AlRu3Sc2 [P63/mmc]
functional: ML-r²SCAN
ΔE_f with SOC: -0.53 eV atom⁻¹

Ni2Ag14Ge2SbPt [Pnma]
functional: ML-r²SCAN
ΔE_f with SOC: 0.05 eV atom⁻¹

Sc3Ti9Tl2Te18 [Cmmm]
functional: ML-r²SCAN+rVV10
ΔE_f with SOC: -0.93 eV atom⁻¹

OsSrBaO6 [P312]
functional: ML-r²SCAN
ΔE_f with SOC: -2.07 eV atom⁻¹